# Learned estimates of DFT results for possibly hypothetical materials (not calculations)

At the ML-r2SCAN+rVV10 level, C3H11LaFSi (space group C2/c) shows a distance to the next conduction band of 0.03 eV.
At the ML-r2SCAN+rVV10 level, LiGaI2Br2 (space group P1) shows a distance to the next conduction band of 0.97 eV.
At the ML-r²SCAN level, orthorhombic Zn2GeO3 (space group Pma2) shows a distance to the next conduction band of 0.79 eV.
According to ML-r2SCAN+rVV10, orthorhombic FrNa2LiCl4 (space group Cmcm) has a distance to the next conduction band of 0.73 eV.
According to ML-r²SCAN, monoclinic BaMoThN4 (space group P2_1/m) has a distance to the next conduction band of 0.29 eV.
At the ML-r²SCAN level, MgCd2S3 (space group Cmc21) shows a distance to the next conduction band of 1.40 eV.
According to ML-r2SCAN+rVV10, tetragonal C8H7BF3K (space group P4_2/mmc) has a distance to the next conduction band of 0.02 eV.
At the ML-r²SCAN level, BaReO4F (space group Pmn21) shows a distance to the next conduction band of 0.00 eV.
According to ML-r2SCAN+rVV10, orthorhombic Cs2LiGaBi2 (space group Ibam) has a distance to the next conduction band of 0.22 eV.
According to ML-r²SCAN, trigonal Sr2H2Se (space group P-3m1) has a distance to the next conduction band of 1.73 eV.
According to ML-r²SCAN, monoclinic SrGa2HfO6 (space group C2/c) has a distance to the next conduction band of 1.56 eV.
According to ML-r2SCAN+rVV10, Rb3GeSe3 (space group I-4) has a distance to the next conduction band of 0.67 eV.
According to ML-r²SCAN, monoclinic Li14Nb2P7N (space group C2) has a distance to the next conduction band of 0.14 eV.
At the ML-r2SCAN+rVV10 level, orthorhombic ZrH4CsN3 (space group Pnma) shows a distance to the next conduction band of 0.03 eV.
According to ML-r2SCAN+rVV10, monoclinic Cs3LaY2S6 (space group C2/m) has a distance to the next conduction band of 0.39 eV.
At the ML-r²SCAN level, BaInF5 (space group Pmc21) shows a distance to the next conduction band of 0.89 eV.
At the ML-r²SCAN level, monoclinic Cs2Mg2TeO6 (space group C2/m) shows a distance to the next conduction band of 2.31 eV.
At the ML-r2SCAN+rVV10 level, rhombohedral Rb2(SeH)I (space group R3m) shows a distance to the next conduction band of 1.39 eV.
At the ML-r²SCAN level, monoclinic C9H12N2O4 (space group P2_1) shows a distance to the next conduction band of 0.01 eV.
According to ML-r²SCAN, tetragonal NaBiTe2O8 (space group I-4) has a distance to the next conduction band of 1.69 eV.
At the ML-r²SCAN level, triclinic NaLa5Si4ON10 (space group P1) shows a distance to the next conduction band of 0.18 eV.
At the ML-r²SCAN level, hexagonal YPO4 (yttrium phosphate) (space group P-62m) shows a distance to the next conduction band of 0.15 eV.
At the ML-r2SCAN+rVV10 level, BaSbO2I (space group Cmcm) shows a distance to the next conduction band of 0.50 eV.
At the ML-r²SCAN level, monoclinic Na3Gd2BiO6 (space group C2/m) shows a distance to the next conduction band of 0.56 eV.